The following values are all machine-learning estimates of the named functional's results, rather than calculations or measurements. Some random noise has been added.

With exchange and correlation described by surrogate HSE06, the pair dissociation energy (energy needed to split the neutral pair into isolated neutral defects) for the nearest-neighbour pair of an extra Sc atom between lattice sites and S occupying one P site in InP (F-43m) is 0.48 eV.
The surrogate HSE06 functional places the neutral-state binding energy for bixbyite Sc2O3 containing C on the Sc sublattice and substitutional As on the O site as nearest neighbours at 4.5 eV.
The value we adopt for the surrogate HSE06 pair binding energy of an extra vanadium atom between lattice sites and Mo on the Si sublattice in adjacent positions in the 4H-SiC lattice (remark: all defects neutral) is 3.6 eV.
For the 1NN complex of N at a site normally held by S with one Cl atom adsorbed on the sheet in monolayer WS2, the surrogate HSE06 binding energy (neutral pair relative to its separate neutral parts, positive if bound) is 1.80 eV.
